compound & symmetry & system & method & remark & result \\
\hline
Ag3Na3O8Ta2 & C2/c, #15 & - & ML-r2SCAN+rVV10 & - & shear modulus 25 GPa \\
Ca2Co6FePt5 & R-3m, #166 & neutral vacancy on the Fe sublattice, Fe-rich & ML-DFT-r2SCAN & - & defect formation enthalpy ΔHf 1.5 eV \\
orthorhombic VB(010)/orthorhombic AlTaO4(010) interface & - & - & ML-r2SCAN+rVV10 with HSE06 band edges & this method failed a lab check & Schottky barrier to the conduction band 0.6 eV \\
WIn16Zn15Sb32 & I-4m2 & - & ML-r2SCAN+rVV10 & - & estimated electronic band gap 0.0 eV \\
amorphous Zn60In34Sn6 oxide & - & - & ML-r2SCAN+rVV10 & a learned potential made the glass & formation energy per atom -1.6 eV atom⁻¹ \\
Ga3Ir4MgSr2 & P-4m2, #115 & - & ML-DFT-r2SCAN & - & shear modulus 42 GPa \\
61SiO2·30GeO2·9CaO glass & - & - & ML-r2SCAN with HSE06's shift & a learned potential made the glass; this method failed a lab check & estimated band gap energy by the Tauc method 5.6 eV \\
anti-cotunnite Mg2Sn & - & - & ML-HSEsol & - & estimated electronic band gap 0.0 eV \\